Values estimated by a neural network for known or invented materials:

With ML-r2SCAN meta-GGA, we obtain for AgCuAlF6 (space group #15) a predicted band gap of 0.89 eV.

Calculations on CeNi2F8 (space group C2/m) with ML-r2SCAN+U yield a predicted band gap of 1.42 eV.